Learned estimates of DFT results.

Calculations on a NiAl(110) contact to 1L GaSe with ML-r2SCAN+rVV10 yield an unrelaxed separation energy per unit area of 0.32 J/m^2.

Calculations on a Fe(100) contact to 1L h-BN with ML-r2SCAN+rVV10 yield an unrelaxed separation energy per unit area of 0.75 J/m^2.